Surrogate-model predictions

LaPt2(111) on top of HgCdTe2(100) [zincblende (110)]
functional: ML-predicted r²SCAN+rVV10
remark: this method failed a lab check: work of separation
interface separation energy: 1.8 J m⁻²

Hf3Te2(001) on top of AlN(11-20)
functional: ML-predicted r²SCAN+rVV10
remark: this method failed a lab check: work of separation
interface separation energy: 0.6 J m⁻²

Y2C(10-14) on top of LuS(100)
functional: ML-predicted r²SCAN+rVV10
interface separation energy: 2.3 J m⁻²

BP(110) on top of BeAl2O4(010)
functional: ML-predicted r²SCAN+rVV10
interface separation energy: 1.5 J m⁻²

NbRu(110) on top of Rh(100)
functional: ML-predicted r²SCAN+rVV10
interface separation energy: 6.1 J m⁻²

C2/m TaSb2(001) on P63/mmc NbSe2(0001)
functional: ML-predicted r²SCAN+rVV10
interface separation energy: 1.6 J m⁻²

Sb(0001) coating on CaO(110)
functional: ML-predicted r²SCAN+rVV10
remark: this method failed a lab check: a work of adhesion's change between two substrates
work of interfacial separation per unit area: 0.6 J m⁻²

AuSn(0001) on top of LaZn(110)
functional: ML-predicted r²SCAN+rVV10
interface separation energy: 2.6 J m⁻²

YbIn(110) on top of Ta2N(10-10)
functional: ML-predicted r²SCAN+rVV10
interface separation energy: 2.9 J m⁻²

MoO3(100) on top of Cu2GeSe3(010)
functional: ML-predicted r²SCAN+rVV10
interface separation energy: 0.3 J m⁻²

ThTe(111) on top of Cu(110)
functional: ML-predicted r²SCAN+rVV10
interface separation energy: 2.6 J m⁻²

HfSi(001) on top of hexagonal CdS(11-20)
functional: ML-predicted r²SCAN+rVV10
remark: this method failed a lab check: work of separation
interface separation energy: 1.1 J m⁻²

P6/mmm NdGa2(0001) on P-6m2 ZrTe(10-11)
functional: ML-predicted r²SCAN+rVV10
interface separation energy: 2.3 J m⁻²

MoN(10-10) on top of ZnAl2Se4(100)
functional: ML-predicted r²SCAN+rVV10
remark: this method failed a lab check: work of separation
interface separation energy: 1 J m⁻²

PrCd(110) on top of PtSe2(0001)
functional: ML-predicted r²SCAN+rVV10
interface separation energy: 1.5 J m⁻²

Lu(0001) on top of SnS2(0001)
functional: ML-predicted r²SCAN+rVV10
remark: this method failed a lab check: work of separation
interface separation energy: 4.4 J m⁻²